Surrogate-model predictions

formula; space group; case; functional; migration barrier [eV]
3C-SiC; #216; N_i diffusion, +2 charge state; ML-r2SCAN; 2.46